compound	symmetry	functional	result
tetragonal K<sub>2</sub>ZnSnGeSe<sub>4</sub>S	I-42m	ML-r2SCAN+rVV10	predicted band gap with spin-orbit coupling 1.4 eV
La4Ag2GaAl	R-3m	ML-r²SCAN	bulk over shear modulus 3.0